{"compound": "PbTiO3/YScO3 heterojunction (substrate: Ba0.5Sr0.5TiO3(001))", "method": "an ML model of a dielectric-dependent hybrid + spin-orbit coupling", "remark": "this method failed a lab check", "hole barrier from the first layer into the second [eV]": 1.12}
{"compound": "P63/mmc Ti2AlC(0001) on P63mc InN(11-20)", "method": "ML-r2SCAN+rVV10", "remark": "this method failed a lab check", "work of separation [J/m²]": 4.32}
{"compound": "ZnO (0001) with an YAg overlayer", "method": "ML-r2SCAN with HSE06 band edges", "remark": "this method failed a lab check", "electron barrier [eV]": -0.33}
{"compound": "tetragonal Yb2Pu2Te16As3P", "space_group": "P4/mmm, #123", "method": "ML-DFT-HSE06", "estimated band gap [eV]": 0.00}
{"compound": "monoclinic Mg4CdZnSbAs3", "space_group": "Cc, #9", "system": "V_As defect, in the growth that favours it most", "method": "ML-r2SCAN with HSE06 band edges", "remark": "further charges may be stable", "formation energy with Fermi level in mid gap [eV]": 2.01}
{"compound": "amorphous Si74Ca14Zn12 oxide", "method": "ML-r2SCAN+rVV10", "remark": "a learned potential made the glass", "Young's modulus [GPa]": 64}
{"compound": "rhombohedral AgAsS", "space_group": "R3m, #160", "method": "ML-DFT-r2SCAN", "shear modulus [GPa]": 11.3}
{"compound": "Ti15Mo6Al7", "space_group": "P2/m", "method": "ML-DFT-r2SCAN", "bulk modulus [GPa]": 143}
{"compound": "Cc Cu2GeS3 (010)/Fm-3m LaMg3 (110) stack", "method": "ML-r2SCAN+rVV10", "remark": "this method failed a lab check", "work of separation [J/m²]": 2.02}
{"compound": "cubic FeAl3 (iron trialuminide)", "space_group": "P-43m, #215", "method": "ML-DFT-r2SCAN", "plasma frequency [eV]": 1.33}
{"compound": "amorphous SiO2/HfO2 with an oxide layer of 75% Sm and 25% Al", "method": "ML-DFT-r2SCAN", "remark": "a learned potential made the glass; this method failed a lab check; the HfO2 is largely crystalline", "threshold shift [V]": -0.388}
{"compound": "Ba2Mg6Ga3", "space_group": "Pm", "method": "ML-DFT-r2SCAN", "formation energy [eV per atom]": -0.24}
{"compound": "tetragonal ErIr2Ru2 (103)", "space_group": "I4/mmm, #139", "method": "ML-DFT-r2SCAN", "work function [eV]": 4.36}
{"compound": "amorphous Hf72Zr15B13 oxide", "method": "ML-r2SCAN+rVV10", "remark": "a learned potential made the glass", "Young's modulus [GPa]": 140}
{"compound": "Br in the Rh matrix (T = 450 K)", "method": "ML-DFT-r2SCAN", "free energy of segregation to grain boundaries [eV]": -1.45}
{"compound": "amorphous SiO2/HfO2 with an oxide layer of 50% Mg and 50% Hg", "method": "ML-DFT-r2SCAN", "remark": "a learned potential made the glass; this method failed a lab check; the HfO2 is largely crystalline", "threshold shift [V]": -0.632}
{"compound": "trigonal Sr6N3ClF2 (0001)", "space_group": "P-3m1, #164", "method": "ML-DFT-r2SCAN", "ionization potential [eV]": 4.17}
{"compound": "non-crystalline Si0.59Sc0.41O1.35N0.296", "method": "ML-DFT-r2SCAN", "remark": "a learned potential made the glass", "formation energy [eV/atom]": -2.84}
{"compound": "trigonal S (sulphur)", "space_group": "P3121, #152", "system": "N_S defect", "method": "ML-DFT-HSE06", "remark": "further charges may be stable", "transition level above valence band (0/-1) [eV]": 1.26}
{"compound": "triclinic H4SO5", "space_group": "P1, #1", "method": "ML-DFT-r2SCAN", "static dielectric constant": 5.03}
{"compound": "rhombohedral Ba2BiSbO6", "system": "N_O defect", "method": "ML-r2SCAN with HSE06 band edges", "remark": "further charges may be stable", "transition level above valence band (0/-1) [eV]": 0.67}
{"compound": "BaMgRhGa2", "space_group": "P4/mmm", "method": "ML-DFT-r2SCAN", "remark": "without LO-TO splitting", "highest zone-center phonon frequency [cm⁻¹]": 317}
{"compound": "crystalline HfNb on a ZrO2 substrate, with 7 O/nm² at the interface", "method": "ML-DFT-r2SCAN", "remark": "a learned potential made the glass; this method failed a lab check", "effective work function [eV]": 3.55}
{"compound": "rhombohedral NaFe2W3O12", "space_group": "R3, #146", "method": "ML-HSE06, on the structure from r2SCAN+U", "electronic permittivity": 5.11}